Rough figures, taken from calculations and perturbed at random.

With exchange and correlation described by approximate r²SCAN+rVV10 with HSE06 band edges, the hole barrier from the lower sheet into the upper for a bilayer with Bi$_{2}$Te$_{3}$ on top of In2Se3-oct (remark: this method failed a lab check: barrier for holes) is -0.85 eV.
With the approximate r²SCAN+rVV10 with HSE06 band edges functional, the hole barrier from the lower sheet into the upper for BiTeBr on WSi2N4 (remark: this method failed a lab check: barrier for holes) works out to 1.19 eV.
For a system consisting of a bilayer with PbI$_{2}$ on top of PtSe$_{2}$ (remark: this method failed a lab check: barrier for holes), the approximate r²SCAN+rVV10 with HSE06 band edges hole barrier from the lower sheet into the upper is 0.68 eV.
Within approximate r²SCAN+rVV10 with HSE06 band edges, the hole barrier from the lower sheet into the upper for MoSe2 on WSeTe (remark: this method failed a lab check: barrier for holes) comes to 0.60 eV.
The approximate r²SCAN+rVV10 with HSE06 band edges number for the hole barrier from the lower sheet into the upper of WTe2 on WSeS (remark: this method failed a lab check: barrier for holes) is -1.6 eV.
The hole barrier from the lower sheet into the upper that approximate r²SCAN+rVV10 with HSE06 band edges assigns to a bilayer with MoSi$_{2}$N$_{4}$ on top of GeS (remark: this method failed a lab check: barrier for holes) is about 0.4 eV.
For the hole barrier from the lower sheet into the upper for a bilayer with GeS on top of BiOI (remark: this method failed a lab check: barrier for holes), the approximate r²SCAN+rVV10 with HSE06 band edges value is -2.0 eV.
Going by approximate r²SCAN+rVV10 with HSE06 band edges, the hole barrier from the lower sheet into the upper for CdI2 on GaSe (remark: this method failed a lab check: barrier for holes) should be about 0.41 eV.
System: PbI2 on ZrSe3 (remark: this method failed a lab check: barrier for holes); functional: approximate r²SCAN+rVV10 with HSE06 band edges; hole barrier from the lower sheet into the upper: about 1.0 eV.
When PtSTe on WTe2 (remark: this method failed a lab check: barrier for holes) is treated with approximate r²SCAN+rVV10 with HSE06 band edges, the hole barrier from the lower sheet into the upper is about -0.12 eV.
For a bilayer with PtS$_{2}$ on top of PtTeSe (remark: this method failed a lab check: barrier for holes), approximate r²SCAN+rVV10 with HSE06 band edges gives the hole barrier from the lower sheet into the upper as about 1.33 eV.
The hole barrier from the lower sheet into the upper obtained with approximate r²SCAN+rVV10 with HSE06 band edges for MoSSe on HfSe2 (remark: this method failed a lab check: barrier for holes) is about 0.0 eV.
The approximate r²SCAN+rVV10 with HSE06 band edges functional places the hole barrier from the lower sheet into the upper for a bilayer with PtSeTe on top of SnS$_{2}$ (remark: unreliable, as it has next to no gap; this method failed a lab check: barrier for holes) at -2.27 eV.
The approximate r²SCAN+rVV10 with HSE06 band edges value of the hole barrier from the lower sheet into the upper for a bilayer with PbO on top of SnS$_{2}$ (remark: unreliable, as it has next to no gap; this method failed a lab check: barrier for holes) is -1.5 eV.
Density functional theory with approximate r²SCAN+rVV10 with HSE06 band edges puts the hole barrier from the lower sheet into the upper for a bilayer with WTeS on top of W$_{0.5}$Mo$_{0.5}$Te$_{2}$ (remark: this method failed a lab check: barrier for holes) at about 0.79 eV.
